ML-DFT (r2SCAN) predicts that rhombohedral calcium molybdenum oxide (Ca3MoO6) (R-3, No. 148) (at 300 K) has an isotopically pure lattice thermal conductivity of 6.7 W/(m K). ML-DFT (r2SCAN) gives the crystalline Ta3WC4/Al2O3 interface (remark: a learned potential made the glass; this method failed a lab check) an effective work function of 3.93 eV. ML-r2SCAN with HSE06 band edges predicts that Ru2B3 on top of ZnO(10-10) (remark: this method failed a lab check) has an electron barrier of -0.11 eV. ML-DFT (r2SCAN) predicts that Y2ScZn9Cu19Pd2 (Pmm2) has a predicted band gap of 0.00 eV. ML-DFT (r2SCAN) predicts that cubic Zr3Zn intermetallic (Pm-3m, No. 221) has a resistivity at 300 K of 44.7 μΩ cm. ML-DFT (r2SCAN) predicts that the (110) surface of SmNbN2 (Pnma) has a work function of 3.08 eV. an ML model of the study of a defect (r2SCAN, against HSE06's band edges) predicts that gallium at an interstitial site in tetragonal MgHgSi2As4 (I-4, No. 82) (remark: further charges may be stable) has a defect's formation energy in mid-gap, under the growth that favours it of 2.69 eV. ML-DFT (r2SCAN) predicts that the (010) face of orthorhombic Mn6Co5Ru intermetallic (Immm, No. 71) has a work function of 4.45 eV. ML-r2SCAN+rVV10 predicts that Pd(111) on top of C(0001) (graphite structure) (remark: this method failed a lab check) has a work of separation of 0.64 J/m². ML-r2SCAN+rVV10 gives cubic francium potassium thallium chloride (Fr2KTlCl6) (Fm-3m, No. 225) a mean electron effective mass of 0.65 electron masses. ML-r2SCAN+rVV10 predicts that two-layer AuVS4 (remark: this method failed a lab check) has a work of separation of 0.293 J/m². an ML model of the study of adsorption in HSE06 (starting from r2SCAN's structures) gives the (11-1) face of monoclinic Al2GeSe4 (C2, No. 5) an adsorption energy of H by HSE06 of 0.44 eV.